Surrogate-model predictions

Calculations on a N-on-O substitution paired with a P-on-O substitution in hafnium dioxide (Pca2_1, #29) with ML-predicted hybrid DFT (HSE06) yield a binding energy (positive if they attract) (between neutral defects) of 2.08 eV.
Calculations on a Li-on-Al substitution paired with a Sn-on-Al substitution in alpha-aluminium oxide with surrogate hybrid DFT (HSE06) yield a binding energy (positive if they attract) (Li_Al(0) + Sn_Al(+1) → Li_Al–Sn_Al(+1)) of 0.45 eV.
With ML-hybrid DFT (HSE06), we obtain for a F-on-O substitution paired with a Sc-on-Zr substitution in ordered Hf0.5Zr0.5O2 (Pc, #7) (alloy in an ordered configuration) a binding energy (positive if they attract) (F_O(+1) + Sc_Zr(-1) → F_O–Sc_Zr(0)) of 0.43 eV.
With surrogate hybrid DFT (HSE06), we obtain for a Sr-on-Ce substitution paired with a Sr-on-Ce substitution in cubic cerium(IV) oxide a binding energy (positive if they attract) (Sr_Ce(-1) + Sr_Ce(0) → Sr_Ce–Sr_Ce(-1)) of 0.96 eV.
With ML-predicted hybrid DFT (HSE06), we obtain for a Ca-on-W substitution paired with a Nb-on-W substitution in 2H-tungsten(IV) sulfide a binding energy (positive if they attract) (Fermi level at mid-gap) of -0.53 eV.
Calculations on Al on B's site next to Li on B's site in h-BN (P63/mmc) with ML-estimated hybrid DFT (HSE06) yield a binding energy (positive if they attract) (Al_B(0) + Li_B(+1) → Al_B–Li_B(+1)) of 1.12 eV.
With ML-estimated hybrid DFT (HSE06), we obtain for an Al-on-In substitution paired with a Si-on-In substitution in indium monophosphide a binding energy (positive if they attract) (Fermi level at the conduction band's bottom) of -0.06 eV.
Calculations on Lu on In's site next to Si on O's site in bixbyite In2O3 (Ia-3) with ML-estimated hybrid DFT (HSE06) yield a binding energy (positive if they attract) (Fermi level at mid-gap) of 0.26 eV.